Ibam Na3AgO2(112) on R-3m Sb2Te3(0001) was studied in ML-r2SCAN+rVV10 with HSE06 band edges, where its valence offset (film less substrate) equals -0.11 eV.
Within ML-r2SCAN+U, trigonal Co2As2O5 (space group P3121) (remark: without LO-TO splitting) is found to have a top optical phonon of 814 cm⁻¹.
orthorhombic K3WO(SH)S3 (space group Pmn21) was studied in ML-r2SCAN+rVV10, where its hole mass equals 5.1 m_e.
Within ML-r2SCAN+rVV10 with HSE06 band edges, the CaO2H2 (0001) [P-3m1]/Ta3N5 (110) [Cmcm] interface is found to have a valence offset (film less substrate) of -2.44 eV.
Within ML-r2SCAN, CsLuHClO6 (space group R3m) (remark: without LO-TO splitting) is found to have a top optical phonon of 3405 cm⁻¹.
Within ML-r2SCAN with HSE06 band edges, the PtTe2/AlGaN2 (10-10) contact (remark: this method failed a lab check) is found to have an electron barrier of 2.06 eV.
trigonal InTiVF6 (space group P31m) was studied in ML-r2SCAN+U, where its shear modulus equals 10.7 GPa.
monoclinic Y11Nb4Al3C9 (space group C2/c) was studied in ML-r2SCAN+rVV10, where its estimated band gap equals 0.00 eV.
Within ML-r2SCAN, tetragonal Bi2Ra5O8(211) surface (space group I4/mmm) is found to have a surface energy of 0.45 J/m².
monoclinic Ba3Dy2GaCoO10 (space group Cm) was studied in ML-HSE06, where its electronic permittivity equals 4.74.
La4Mg2Co7Ge10 (space group R-3m) was studied in ML-r2SCAN, where its resistivity at 300 K equals 75 μΩ cm.
the BiAlO3–SrHfxTi1−xO3 (x = 0.5) heterointerface, pseudomorphic on AgTaO3(001) was studied in an ML model of a dielectric-dependent hybrid with spin–orbit coupling (remark: this method failed a lab check), where its hole barrier from the first layer into the second equals 0.81 eV.
Within ML-r2SCAN, the (001) surface of ZrHf3P2 (space group C2/m) is found to have a work function of 3.48 eV.
Ru3La on amorphous HfO2 with 4.5 O/nm² between them was studied in ML-r2SCAN (remark: a learned potential made the glass; this method failed a lab check), where its effective work function equals 3.85 eV.
Within ML-r2SCAN, the BeCo/CdZnTe2 (110) contact is found to have an interface energy of 1.26 J/m².
Within ML-PBEsol, MgTa2S4 (space group Pnnm) is found to have a bulk modulus of 103 GPa.